The following values are all machine-learning estimates of the named functional's results, rather than calculations or measurements. Some random noise has been added.

In the case of the Li-on-Te substitution immediately neighbouring P substituting for Mo in ML MoTe<sub>2</sub>, the pair binding energy (energy of the isolated neutral defects minus that of the neutral pair) from ML-estimated HSE06 hybrid DFT is 2.0 eV.
In the ML-estimated HSE06 hybrid DFT description of the Fe interstitial held at a vacancy decorated with three Sb on adjacent substitutional sites in Si (silicon), the sequential binding energy (energy with which the preformed neutral cluster holds one further neutral interstitial) is 1.6 eV.
In the case of an interface holding 5.9e14 atoms/cm² of O between Ag(111) and N-terminated ε-Fe2N-structured Ta<sub>2</sub>N(-12-11) (remark: not checked against measurements), the interfacial work of separation (both surfaces relaxed, impurity retained by the one that binds it more strongly) from ML-estimated r2SCAN meta-GGA is 0.9 J m-2.
If ML-estimated HSE06 hybrid DFT is used for substitutional Br on the S site adjacent to an extra Zn atom on the monolayer in ML MoS<sub>2</sub>, the resulting pair dissociation energy (energy needed to split the neutral pair into isolated neutral defects) is 2.2 eV.
In the case of a vacancy of O next to Zn on Mg's site in MgO (Fm-3m), the E_bind (neutral pair from neutral constituents, positive if bound) from ML-estimated HSE06 hybrid DFT is 1.2 eV.
For the association energy (energy released on pairing) for neutral pair from neutral constituents for a pair made of interstitial C and interstitial Pt in zinc-blende SiGe (ordered arrangement of the alloy atoms), the ML-estimated HSE06 hybrid DFT value is about 1.31 eV.
Going by ML-estimated HSE06 hybrid DFT, the pair binding energy for neutral pair from neutral constituents (positive = bound) for the O vacancy next to Pt at the Si position in quartz (SiO2) (P3221) should be about 5.0 eV.
